A fitted model's guesses for real and hypothetical materials (not calculations)

ML-r2SCAN+rVV10 with HSE06 band edges gives I4/mcm Ba3SiO5(112) on P43212 Y2Ge2O7(001) a band offset VBM(Ba3SiO5) − VBM(Y2Ge2O7) of 2.56 eV.